Predictions of a model fitted to DFT.

Task: estimate the ML-GW (G0W0@r2SCAN) result for CsLiCd2I3BrCl2 in C2.
Answer: estimated band gap E_g 4.87 eV

Q: What does ML-DFT-r2SCAN give for YGaI3N5 in P-43m?
A: The ε_inf is 4.86.

Task: estimate the ML-DFT-r2SCAN result for Zn2GaSiPSe4 in C2221.
Answer: estimated band gap E_g 2.10 eV

Task: estimate the ML-r2SCAN+rVV10 with HSE06 band edges result for a cubic ScPd3(100)/monoclinic Nb2O5(100) Schottky contact (remark: this method failed a lab check).
Answer: electron barrier height 0.28 eV